Approximate values from a learned model (not calculations):

[ML-r2SCAN] MgAlV₂Co₂N₄ (space group Cm, monoclinic): estimated band gap E_g = 0.00 eV
[ML-RPBE] GeBr(001) surface (space group C2/m, monoclinic): nitrogen adsorption energy calculated with the RPBE functional = 2.21 eV
[ML-r2SCAN with HSE06 band edges] Cu2Al2SeS3 (space group C2), Nd on Cu's site (remark: further charges may be stable; 4f levels left out): acceptor ionization energy (0/-1) = 2.59 eV
[ML-r2SCAN+rVV10 with HSE06 band edges] cubic GaP(110)/trigonal MgO₂H₂(0001) heterointerface: hole barrier from GaP into MgO₂H₂ = -0.25 eV
[ML-r2SCAN] LiGa₂VN₄(110) surface (space group Pmn2₁, orthorhombic): E_vac − E_VBM = 5.54 eV
[ML-r2SCAN] Pd₅AgTe (space group P4/mmm, tetragonal): estimated band gap E_g = 0.00 eV
[ML-r2SCAN with HSE06's shift] a-Zr₀.₆La₀.₂₂Ta₀.₁₈O₁.₉₈ (remark: a learned potential made the glass; this method failed a lab check): estimated optical gap E_opt from Tauc extrapolation = 5.04 eV
[ML-r2SCAN] ScLaC2 (space group P4/mmm): shear modulus G = 63 GPa
[ML-r2SCAN] BaZrAs (space group P4/nmm, tetragonal): compression modulus = 32.6 GPa
[ML-r2SCAN] Re (space group P6₃/mmc, hexagonal), dilute-limit Rh incorporation: heat of solution with respect to the pure elemental solute = -0.47 eV
[ML-HSE06] In2Ga3P3S3 (space group Pmm2): estimated band gap E_g = 2.01 eV
[ML-r2SCAN] MoPt on amorphous HfO2 (remark: a learned potential made the glass): unrelaxed interfacial separation energy per unit area = 2.48 J m-2